| compound | symmetry | functional | theoretical maximum power conversion efficiency of a 0.5 μm thick solar cell from direct absorption [%] |
|---|---|---|---|
| RbRe3Se4Cl2 | P-1 | ML-r2SCAN+rVV10 shifted to the HSE06 gap | 14.4 |
| BrHIRb₃ | P2₁/m | ML-r2SCAN+rVV10 shifted to the HSE06 gap | 0.0 |
| AuPS₂ | Cm | ML-r2SCAN+rVV10 shifted to the HSE06 gap | 22.8 |
| BiCsO₄Si | P2₁/m | ML-r2SCAN shifted to the HSE06 gap + spin-orbit coupling | 0.0 |
| Al₂OSe₂ | I4₁md | ML-r2SCAN+rVV10 shifted to the HSE06 gap | 0.2 |
| N₇P₄Rb | C2/c | ML-r2SCAN shifted to the HSE06 gap | 0.0 |
| Sr4EuGeCl6 | P-1 | ML-r2SCAN+rVV10 shifted to the HSE06 gap | 24.0 |
| Mg₃O₄Rb₂ | Ibam | ML-r2SCAN shifted to the HSE06 gap | 0.0 |